A fitted model's guesses for known or invented materials.

When Ti18Te6H2O35 (P63/mcm) is calculated with ML-r2SCAN, the α_V/3 at room temperature is 7.7 ppm/°C.
When YGeTaO6 (P312) is calculated with ML-r2SCAN, the α_V/3 at room temperature is 5.0 ppm/°C.
When Nb26PoIrRu6 (C2/m) is calculated with ML-r2SCAN, quasi-harmonic to first order, the mean linear thermal expansion coefficient at room temperature from r2SCAN is 6.2 ppm/°C.
When MnGeO4 (P2/m) is calculated with ML-r2SCAN, quasi-harmonic to first order, the mean linear thermal expansion coefficient at room temperature from r2SCAN is 5.4 ppm/°C.
We ran ML-r2SCAN+U on MnTiO3 (manganese titanate) (R-3) and found that its α_V/3 at room temperature is 8.4 ppm/°C.
When UTaC2 (R-3m) is calculated with ML-r2SCAN, quasi-harmonic to first order, the mean linear thermal expansion coefficient at room temperature from r2SCAN is 5.3 ppm/°C.
When CuAlP2S6 (P-31c) is calculated with ML-r2SCAN+rVV10, quasi-harmonic to first order, the mean linear thermal expansion coefficient at room temperature from r2SCAN is 13.6 ppm/°C.
When HoAl(BO3)2 (R-3) is calculated with ML-r2SCAN, quasi-harmonic to first order, the mean linear thermal expansion coefficient at room temperature from r2SCAN is 4.3 ppm/°C.